Approximate values: calculated results with some random noise added.

If approximate r²SCAN is used for the Cd_{Ga}–Vac_{P} center in zinc-blende gallium(III) phosphide (remark: v_P can rearrange into a lower defect), the resulting binding energy (positive if they attract) (Cd_Ga(-1) + v_P(-1) → Cd_Ga–v_P(-2)) is 0.89 eV.
Approximate HSE06 predicts the binding energy (positive if they attract) (Hf_La(-1) + H_i(-1) → Hf_La–H_i(-2)) for Hf on La's site next to interstitial H in hexagonal La2O3 (P-3m1) (remark: a level of Hf_La–H_i(-2) may be missing) to be about -0.25 eV.
The approximate r²SCAN value of the binding energy (positive if they attract) (v_Hf(0) + v_O(+2) → v_Hf–v_O(+2)) for the Vac_{Hf}–Vac_{O} center in ferroelectric orthorhombic hafnia (remark: the host may rearrange around v_Hf–v_O(+2); a lower state of v_Hf–v_O(+2) may be missing; v_Hf(0) can rearrange into a lower defect; the host may rearrange around v_Hf(0); v_Hf can rearrange into a lower defect) is 1.53 eV.
Within approximate r²SCAN, the binding energy (positive if they attract) (B_Mg(0) + Li_Mg(-1) → B_Mg–Li_Mg(-1)) for the B_{Mg}–Li_{Mg} center in cubic magnesia (MgO) (Fm-3m, cubic) comes to about 0.1 eV.
Within the approximate HSE06 approximation, the binding energy (positive if they attract) (Be_Ga(0) + Cd_Ga(+1) → Be_Ga–Cd_Ga(+1)) for the Be_{Ga}–Cd_{Ga} center in wurtzite gallium(III) nitride (P6_3mc, hexagonal) (remark: the host may rearrange around Be_Ga–Cd_Ga(+1)) takes the value 1.1 eV.
Method: approximate HSE06; property: binding energy (positive if they attract) (Fermi level at the conduction band's bottom); structure: the Mg_{Ga}–S_{O} center in beta-gallium(III) oxide; value: about -0.3 eV.
For the binding energy (positive if they attract) (Al_Si(0) + Si_Hf(+2) → Al_Si–Si_Hf(+2)) of the Al_{Si}–Si_{Hf} center in hafnon (hafnium orthosilicate) (remark: Al_Si–Si_Hf can rearrange into a lower defect; the host may rearrange around Al_Si–Si_Hf(+2); the host may rearrange around Si_Hf(+2)), approximate PBE0 yields about 1.01 eV.
Our approximate PBE0 estimate of the binding energy (positive if they attract) (Hf_Si(0) + v_N(0) → Hf_Si–v_N(0)) for the Hf_{Si}–Vac_{N} center in beta-silicon nitride is about 2.2 eV.
Applied to the Ge_{La}–Hf_{La} center in A-type lanthana, approximate r²SCAN gives the binding energy (positive if they attract) (Ge_La(+1) + Hf_La(+1) → Ge_La–Hf_La(+2)) as about 0.51 eV.
Next is the H_{i}–O_{i} center in C-type yttria, where approximate r²SCAN puts the binding energy (positive if they attract) (H_i(-1) + O_i(-2) → H_i–O_i(-3)) at about -0.2 eV.
This section concerns Sc on Mg's site next to Ti on Mg's site in MgO (Fm-3m), whose binding energy (positive if they attract) (Fermi level at the conduction band's bottom) in approximate HSE06 is 0.77 eV.
For the C_{Al}–Mg_{Al} center in alpha-aluminum oxide (R-3c, rhombohedral) (remark: C_Al–Mg_Al(-5) has rearranged away from the named sites; the host may rearrange around C_Al–Mg_Al(-5); some electrons of C_Al–Mg_Al(-5) may be the host's own; C_Al–Mg_Al(-5) may not be converged; the host may rearrange around C_Al(-3)), we find the approximate HSE06 binding energy (positive if they attract) (C_Al(-3) + Mg_Al(-1) + e⁻ → C_Al–Mg_Al(-5)) to be -0.23 eV.
Turning to N on O's site next to S on O's site in wurtzite ZnO (P63mc) (remark: N_O–S_O can rearrange into a lower defect), the approximate PBE0 binding energy (positive if they attract) (N_O(-1) + S_O(0) → N_O–S_O(-1)) amounts to about -0.14 eV.
For the Be_{B}–Be_{B} center in cubic boron nitride (BN) (F-43m, cubic), the approximate HSE06 binding energy (positive if they attract) (Fermi level at mid-gap) is about -0.4 eV.
